Rough figures, taken from calculations and perturbed at random

HfZrO4 (Pc), substitutional La on the Hf sublattice beside Al in place of one Zr atom, an ordered alloy / approximate HSE06 / binding energy (positive if they attract) (Fermi level at mid-gap) 0.15 eV
InGaZnO4 (P2/m), Ga_Zn-O_i complex, an ordered alloy / approximate HSE06 / binding energy (positive if they attract) (Ga_Zn(+1) + O_i(-2) → Ga_Zn–O_i(-1)) 0.84 eV
wurtzite ZnO (P63mc), Na on the Zn site beside a N_O substitution / approximate HSE06 (remark: a level of Na_Zn may be missing) / defect-pair binding energy for N_O(0) + Na_Zn(-1) → N_O–Na_Zn(-1) 0.85 eV
monoclinic HfO2, complex of a Zr_Hf substitution and a missing O atom / approximate HSE06 / binding energy (positive if they attract) (Zr_Hf(0) + v_O(+1) → Zr_Hf–v_O(+1)) -0.18 eV
4H-SiC, substitutional B on the Si site next to B occupying one Si site / approximate HSE06 / binding energy (positive if they attract) (between neutral defects) 0.68 eV
monoclinic ZrO2, F_O-V_O complex / approximate HSE06 / 0/-1 ionization level above the VBM 5.42 eV
wurtzite AlN (P63mc), O-on-N substitution and the N_i defect on neighbouring sites / approximate HSE06 (remark: O_N–N_i(+3) is lower with its parts further apart; the host may rearrange around O_N–N_i(+3); O_N–N_i(+2) is lower with its parts further apart; the host may rearrange around O_N–N_i(+2)) / +3/+2 level, VBM-referenced -0.13 eV
Ga2O3 (C2/m), cobalt migration by the interstitial mechanism, β-phase, charge +1, unpaired electrons: 2 / approximate r2SCAN / energy barrier for diffusion (excluding formation) (along [0 1 0]) 0.1 eV
rutile SnO2 (P42/mnm), complex of Ga at a Sn site and Zn on the Sn site / approximate HSE06 (remark: the host may rearrange around Ga_Sn–Zn_Sn(-1)) / -1/-2 ionization level above the VBM 1.78 eV
tetragonal SrTiO3, Al_Ti-V_Sr pair / approximate HSE06 (remark: sensitive to the host's soft mode; the perfect host can distort, which the reference lacks; the host may rearrange around Al_Ti–v_Sr(0); the host may rearrange around v_Sr(0)) / binding energy (positive if they attract) (between neutral defects) 0.37 eV
diamond cubic Si (Fd-3m), Se on Si's site next to interstitial F / approximate HSE06 / complex binding energy with E_F at mid-gap 1.02 eV
rhombohedral perovskite LaAlO3, silicon in place of one aluminum atom next to a V_La vacancy / approximate HSE06 (remark: the host may rearrange around Si_Al–v_La(0)) / E_B (neutral) 5.39 eV
cubic diamond (C), Al_C substitutional defect and the P_C substitutional defect side by side / approximate HSE06 / binding energy (positive if they attract) (Al_C(0) + P_C(+1) → Al_C–P_C(+1)) -0.8 eV
α-Al2O3, F on O's site next to La on Al's site / approximate HSE06 (remark: the host may rearrange around F_O–La_Al(+3)) / thermodynamic +3/+2 level above the valence band 0.33 eV
cubic BN, diffusing Zn interstitials carrying total charge +2 / approximate r2SCAN / migration barrier (in all three dimensions) 1.49 eV
hafnon, HfSiO4, N_O bound to a nearest-neighbour O vacancy in the -1 charge state / approximate r2SCAN (remark: At the highest saddle the closed shell isn't the lowest electronic state) / migration enthalpy (along [0 1 0]) 4.04 eV